ordered CdTe0.25Se0.25S0.5 (#121) was studied in ML-r²SCAN+rVV10, where its highest phonon frequency equals 287 cm-1.